ML-r2SCAN shifted to the HSE06 gap gives Pr2SiN4Te (Pbcm) an Abbe number of 10.
ML-r2SCAN+rVV10 predicts that Rh(111) deposited on Mo2N(001) has an interface distance d_int of 2.2 Å.
ML-r2SCAN meta-GGA predicts that MgTiRu (P4/nmm) has a CIE L* of 79.
ML-r2SCAN+rVV10 gives C15H14S2OSe (P-1) a gap to the next-higher conduction band of 0.1 eV.